Estimated by a model fitted to DFT

Crystal & Space group & System & Functional & Remark & Result \\
\hline
B4 ZnO & - & Mo on the Zn sublattice and the Ta_Zn substitutional defect on neighbouring sites & surrogate HSE06 & shallow levels aren't counted & thermodynamic charge transition level (+4/+3) from the valence band 1.08 eV \\
cubic diamond (C) & - & P_C substitution paired with an extra, interstitial K atom & ML-predicted HSE06 & - & defect-pair binding energy for P_C(+1) + K_i(+1) → P_C–K_i(+2) -1.4 eV \\
monoclinic HfO2 & - & one Ni atom in place of a host Hf atom adjacent to the O monovacancy & estimated HSE06 & - & neutral complex dissociation energy 6.39 eV \\
CaF2 & Fm-3m & Lu substituting for Ca as a nearest neighbour of Te substituting for F & ML-HSE06 & shallow levels aren't counted & transition level below conduction band (+1/0) 5.71 eV \\
beta-Ga2O3 & C2/m & F_i-O_i complex & ML-HSE06 & shallow levels aren't counted & +1/0 ionization level above the VBM 0.98 eV \\
h-BN & - & complex of Al on the B site and In substituting for B & surrogate HSE06 & shallow levels aren't counted & transition level above valence band (0/-1) 4.65 eV \\
diamond cubic Si & Fd-3m & P on Si's site next to Pd on Si's site & ML-HSE06 & shallow levels aren't counted & (+1/0) level measured from the valence band maximum 0.55 eV \\
4H-SiC & - & Ti on the Si sublattice and the Cl_C substitutional defect on neighbouring sites & surrogate HSE06 & - & defect-pair binding energy for Cl_C(0) + Ti_Si(0) → Cl_C–Ti_Si(0) 1.44 eV \\
molybdenite (MoS2) & P63/mmc & I on the S sublattice and a single Al atom replacing Mo on neighbouring sites & surrogate HSE06 & - & binding energy evaluated at mid-gap 1.31 eV \\
baddeleyite (ZrO2) & - & Al on Zr's site next to As on Zr's site & ML-estimated HSE06 & - & binding energy, neutral complex from neutral partners 3.06 eV \\
rutile SnO2 & - & nearest-neighbour configuration of In occupying one Sn site and Cd at a site normally held by Sn & ML-predicted HSE06 & shallow levels aren't counted & -2/-3 transition level relative to the CBM (downward) 0.95 eV \\
α-Al2O3 & - & Sr_Al substitutional defect directly beside C on the Al sublattice & ML-HSE06 & - & binding energy (positive if they attract) (Fermi level at the valence band's top) 0.27 eV \\
diamond-cubic Ge & - & In-on-Ge substitution in the first coordination shell of interstitial Be & surrogate HSE06 & - & binding energy for In_Ge(-1) + Be_i(+2) → In_Ge–Be_i(+1) 0.86 eV \\
α-quartz SiO2 & P3221 & substitutional Y on the Si sublattice beside C substituting for Si & surrogate HSE06 & - & binding energy (positive if they attract) (C_Si(0) + Y_Si(0) → C_Si–Y_Si(0)) 1.52 eV \\
Y2O3 & - & vacancy-mediated Te_O (V_O partner) in the +2 charge state, bixbyite & surrogate r2SCAN & - & migration enthalpy 2.23 eV \\
wurtzite AlN & P63mc & As on N's site next to Be on Al's site & ML-predicted HSE06 & - & binding energy for As_N(+3) + Be_Al(0) + h⁺ → As_N–Be_Al(+4) 3.08 eV \\
crystalline InGaZnO4, with Ga and Zn ordered in rows & - & Ga_O-Sn_Ga pair & ML-predicted HSE06 & - & energy gain upon Ga_O(+5) + Sn_Ga(+1) → Ga_O–Sn_Ga(+6) -1.87 eV \\
cuprite Cu2O & - & Hf replacing a Cu atom paired with substitutional Na on the Cu sublattice & ML-HSE06 & shallow levels aren't counted & 0/-1 level relative to the VBM 2.01 eV \\
HfZrO4 & Pc & nearest-neighbour pair of an interstitial Cr atom and Zr substituting for Hf, an ordered alloy & ML-HSE06 & - & energy gain upon Zr_Hf(0) + Cr_i(-1) → Zr_Hf–Cr_i(-1) 0.39 eV \\
quartz-type GeO2 & - & H at an interstitial site paired with a single Zn atom replacing Ge at nearest-neighbour distance & estimated HSE06 & shallow levels aren't counted & transition level below conduction band (0/-1) 3.75 eV \\
zinc-blende GaP & - & In on the Ga site paired with interstitial Ni & ML-HSE06 & shallow levels aren't counted & +2/+1 charge-state transition energy above the VBM 0.03 eV \\
zircon, ZrSiO4 & - & complex of Sc substituting for Zr and a Be interstitial & estimated HSE06 & shallow levels aren't counted & thermodynamic +1/-1 level above the valence band 5.41 eV \\
alpha-SnO & - & F on O's site next to Sc on Sn's site & ML-estimated HSE06 & - & binding energy (attraction positive) for F_O(+1) + Sc_Sn(-1) → F_O–Sc_Sn(0) 0.43 eV \\
BAs & - & 0 state of Cr(i), zinc-blende & ML-predicted r2SCAN & - & kinetic barrier to long-range diffusion 2.26 eV \\
wurtzite BeO & P63mc & Fe-on-Be substitution paired with Hf on the Be sublattice at nearest-neighbour distance & surrogate HSE06 & shallow levels aren't counted & 0/-1 level relative to the VBM 7.55 eV \\
garnet Y3Al5O12 & - & Hf interstitial [+4] & ML-predicted r2SCAN & - & migration energy 1.74 eV \\
zinc-blende CdTe & - & nearest-neighbor pair of a Cl atom at an interstitial site and Br substituting for Te & surrogate HSE06 & - & neutral-state association energy 1.66 eV \\
β-Si3N4 & P63/m & complex of the As-on-N substitution and O on the N sublattice at nearest-neighbour separation & surrogate HSE06 & - & energy gain upon As_N(0) + O_N(-1) → As_N–O_N(-1) 0.71 eV \\
tungsten disulfide & P6$_{3}$/mmc & diffusion of interstitial vanadium, bulk 2H, +2 charge state & ML-predicted DFT-r2SCAN & - & migration barrier 1.4 eV \\
SiGe, ordered as zinc blende (the real alloy is random) & - & B on the Si sublattice directly beside a single N atom replacing Ge & ML-estimated HSE06 & shallow levels aren't counted & transition level above valence band (0/-1) 0.75 eV \\
ZnTe & F-43m & nearest-neighbor pair of a Li atom at an interstitial site and interstitial C & surrogate HSE06 & shallow levels aren't counted & transition level above valence band (+1/0) 1.04 eV \\
bixbyite Sc2O3 & - & C on O's site next to interstitial N & ML-HSE06 & - & binding energy (positive if they attract) (Fermi level at mid-gap) 4.48 eV \\